Within ML-r2SCAN+rVV10, AgRhBi [Pnma] is found to have a formation energy of 0.0 eV per atom. Within ML-r2SCAN meta-GGA, amorphous W51La32Si17 (remark: a learned potential made the glass) is found to have a formation energy of 0.1 eV/atom. betaII-lithium orthovanadate was studied in ML-r2SCANh, where its static dielectric constant equals 6.2. The interchange of one As atom and one Ti atom in Ti6SiAs2 [P-62m] (charge: 0) was studied in ML-r2SCAN meta-GGA, where its energy to exchange two nearby atoms equals 4.3 eV. Within ML-r2SCAN+D3, amorphous Ge16Si9As34Te30Se11 (at.%) (remark: a learned potential made the glass) is found to have an estimated gap without tail states of 1.2 eV. Y3Fe4Co13Ni4 [Pbam] was studied in ML-r2SCAN meta-GGA, where its formation energy equals -0.1 eV per atom. MgGeAs2(001) (I-42d) covered by KDyS2(10-14) (R-3m) was studied in ML-r2SCAN+rVV10 with HSE06 band edges (remark: 4f levels left out), where its valence offset (film less substrate) equals -1.6 eV. Within ML-r2SCAN+rVV10 with HSE06 band edges, a selenium monovacancy (V_{Se}) in Rb3CeY3Se8 [R-3m] (optimal growth conditions for forming the defect) (remark: further charges may be stable) is found to have a formation energy with Fermi level in mid gap of 0.6 eV. BaSnO3(SeO3) [P2] was studied in ML-r2SCAN meta-GGA (remark: without LO-TO splitting), where its highest zone-center phonon frequency equals 823 cm⁻¹. Within ML-r2SCAN+rVV10, amorphous (ZrO2)0.925(La2O3)0.075 (remark: a learned potential made the glass) is found to have a Young's modulus of 129 GPa. Within ML-r2SCAN+rVV10, amorphous N38B25H19C18 (ρ = 2.307 g/cm³) (remark: a learned potential made the glass) is found to have a formation energy of -0.5 eV/atom. K3RbHg2Pb2F16 [I-43m] was studied in ML-r2SCAN meta-GGA, where its hole mass equals 6 m_e.